Estimates, from a fitted model

The ML-estimated fundamental gap of Bi0.8Sb1.2S1.7Se1.3 has a value of 1.2 eV.

The ML-estimated fundamental gap of Lu3In3C6N10 has a value of 2.9 eV.

The ML-estimated fundamental gap of Ca2Mg0.6Cd0.4As2 has a value of 1.6 eV.

The ML-estimated fundamental gap of YNb0.9Ta0.1O4 has a value of 5.0 eV.